{"formula": "ZnSSe (68.75% Se)/Al0.8125Ga0.1875As0.875P0.125 heterostructure, strained to In0.25Al0.75P (001)", "xc": "ML-HSE06 with spin–orbit coupling", "remark": "this method failed a lab check", "band offset VBM(first layer) − VBM(second layer) [eV]": -0.67}
{"formula": "In0.6875Al0.25Ga0.0625As/GaAs0.875Sb0.125 on InP(001)", "xc": "ML-HSE06 with spin–orbit coupling", "remark": "this method failed a lab check", "band offset VBM(first layer) − VBM(second layer) [eV]": -0.34}
{"formula": "AlAs/InAsP (37.5% P) heterostructure, strained to GaSb (001)", "xc": "ML-HSE06 with spin–orbit coupling", "remark": "this method failed a lab check", "band offset VBM(first layer) − VBM(second layer) [eV]": -0.09}
{"formula": "ZnSe0.6875Te0.3125/GaAs0.5625Sb0.4375 on InP(001)", "xc": "ML-HSE06 with spin–orbit coupling", "remark": "this method failed a lab check", "band offset VBM(first layer) − VBM(second layer) [eV]": -0.81}
{"formula": "In0.625Ga0.375As0.125P0.875/GaP on Ge(110)", "xc": "ML-HSE06 with spin–orbit coupling", "remark": "this method failed a lab check", "band offset VBM(first layer) − VBM(second layer) [eV]": 0.06}
{"formula": "In0.1875Ga0.8125As0.9375Sb0.0625/Al0.4375Ga0.5625As on Ge(110)", "xc": "ML-HSE06 with spin–orbit coupling", "remark": "this method failed a lab check", "band offset VBM(first layer) − VBM(second layer) [eV]": 0.48}
{"formula": "AlGaP (25% Al)/AlAsP (87.5% P) heterostructure, strained to InP (001)", "xc": "ML-HSE06 with spin–orbit coupling", "remark": "this method failed a lab check", "band offset VBM(first layer) − VBM(second layer) [eV]": 0.39}
{"formula": "InAsP (37.5% P)/Hg0.25Cd0.1875Mg0.5625S heterostructure, strained to InP (001)", "xc": "ML-HSE06 with spin–orbit coupling", "remark": "this method failed a lab check", "band offset VBM(first layer) − VBM(second layer) [eV]": 1.40}
{"formula": "GaAsSb (75% Sb)/InP heterostructure, strained to InAs (001)", "xc": "ML-HSE06 with spin–orbit coupling", "remark": "this method failed a lab check", "band offset VBM(first layer) − VBM(second layer) [eV]": 0.78}
{"formula": "Hg0.1875Zn0.8125S0.9375Se0.0625/GaAsP (6.25% P) heterostructure, strained to GaAs (001)", "xc": "ML-HSE06 with spin–orbit coupling", "remark": "this method failed a lab check", "band offset VBM(first layer) − VBM(second layer) [eV]": -1.10}
{"formula": "InGaAs (56.25% In)/AlGaAs (62.5% Al) heterostructure, strained to AlAs0.3125P0.6875 (110)", "xc": "ML-HSE06 with spin–orbit coupling", "remark": "this method failed a lab check", "band offset VBM(first layer) − VBM(second layer) [eV]": 0.62}
{"formula": "GaPSb (62.5% Sb)/GaAsSb (56.25% Sb) heterostructure, strained to AlAs0.4375Sb0.5625 (001)", "xc": "ML-HSE06 with spin–orbit coupling", "remark": "this method failed a lab check", "band offset VBM(first layer) − VBM(second layer) [eV]": 0.00}